melt-quenched amorphous As₁₁In₁₇Se₃₆Si₃₆ by ML-r2SCAN+rVV10 (remark: a learned potential made the glass) → elastic modulus (E) 40.3 GPa
a-Ga₁₆Ge₁₁In₅₉Si₁₄ by ML-r2SCAN+rVV10 (remark: a learned potential made the glass) → elastic modulus (E) 46.7 GPa
amorphous Mg36Hf30Zn18Ga16 oxide by ML-r2SCAN+rVV10 (remark: a learned potential made the glass) → elastic modulus (E) 124 GPa
amorphous W95Co5 oxynitride with 23% N by ML-r2SCAN+rVV10 (remark: a learned potential made the glass) → elastic modulus (E) 64 GPa